Surrogate-model predictions

We ran ML-r2SCAN+rVV10 on GaAs(111)A (F4̄3m)/CaMg₂Sb₂(0001) (P3̄m1) and found that its ideal work of separation is 0.94 J/m2.